Learned estimates of DFT results (not calculations).

Within ML-DFT-r2SCAN, La2MnNi2 (Immm) is found to have a volume of 21 Å³/atom.

Within ML-r2SCAN+rVV10, C13H8Cl2O (Ccc2) is found to have a volume of 11 Å³/atom.

CsK2GeF8 (P2/m) was studied in ML-DFT-r2SCAN, where its volume equals 18 Å³/atom.

C16H16ClMnP2Ge3 (P21) was studied in ML-r2SCAN+rVV10, where its volume equals 11 Å³/atom.

AlTa4O9 (P3m1) was studied in ML-r2SCAN+D4, where its volume equals 12 Å³/atom.

Li2Si2O5 (Ccc2) was studied in ML-DFT-HSE06, where its volume equals 11 Å³/atom.

MgZnGa (P63mc) was studied in ML-DFT-r2SCAN, where its volume equals 17 Å³/atom.

Within ML-r2SCAN+rVV10, Sc2Se2S (C2/m) is found to have a volume of 23 Å³/atom.

ZnGeC (P-1) was studied in ML-DFT-r2SCAN, where its volume equals 16 Å³/atom.

Within ML-DFT-r2SCAN, BaGe(PO4)2 (R-3m) is found to have a volume of 13 Å³/atom.

Ca2RhTe2 (C2/m) was studied in ML-DFT-r2SCAN, where its volume equals 28 Å³/atom.

Nb2Pa2Te7 (Imm2) was studied in ML-r2SCAN+rVV10, where its volume equals 28 Å³/atom.

BiBS2 (Pm) was studied in ML-DFT-r2SCAN, where its volume equals 23 Å³/atom.

Within ML-DFT-HSE06, Au8(SbO4)7(PO4) (C2) is found to have a volume of 13 Å³/atom.

Mg2Sc5Bi4 (P2/m) was studied in ML-r2SCAN+rVV10, where its volume equals 26 Å³/atom.

Within ML-DFT-r2SCAN, Y4Sn3Ga (R-3m) is found to have a volume of 26 Å³/atom.